Machine-learning estimates, not calculations

Bi(0001)/HfGeO4(001) interface
functional: ML-predicted r²SCAN+rVV10
remark: this method failed a lab check: a work of adhesion's change between two substrates
work of interfacial separation per unit area: 0.28 J/m2

Pa-3 CuS2(100) on P4/mmm SrNb4O6(001)
functional: ML-predicted r²SCAN+rVV10
interface separation energy: 1.63 J/m2

Pm-3m HfIr3(100) on R-3m Bi(0001)
functional: ML-predicted r²SCAN+rVV10
interface separation energy: 2.72 J/m2

Fm-3m Au(111) on P-3c1 Mg4Ta2O9(0001)
functional: ML-predicted r²SCAN+rVV10
remark: this method failed a lab check: work of separation
interface separation energy: 0.89 J/m2

film of Si2N2O(100) [Cmc21] on NdSF(001) [P4/nmm]
functional: ML-predicted r²SCAN+rVV10
interface separation energy: 1.79 J/m2

film of V3Sb(110) [Pm-3n] on NbGe2(10-10) [P6222]
functional: ML-predicted r²SCAN+rVV10
interface separation energy: 5.14 J/m2

Fm-3m Cu(100) on Fm-3m NaH(100)
functional: ML-predicted r²SCAN+rVV10
remark: this method failed a lab check: work of separation
interface separation energy: 0.88 J/m2

Fm-3m Ac(111) on P4/nmm LaSF(001)
functional: ML-predicted r²SCAN+rVV10
remark: this method failed a lab check: work of separation
interface separation energy: 1.17 J/m2